Machine-learning estimates, not calculations

At the ML-estimated r2SCAN level, Ta on C moving with a neighbouring V_C in charge state +2 in SiC [F-43m] (3C) shows a migration barrier of 5.66 eV.